C15H13Cl4N3Zn in Imm2, orthorhombic was studied in ML-r2SCAN+rVV10, where its m_h* (DOS) equals 7.0 m_0.
Within ML-DFT-r2SCAN, Rb2Cu3Ge5O14 in P-1, triclinic is found to have a m_h* (DOS) of 9.8 m_0.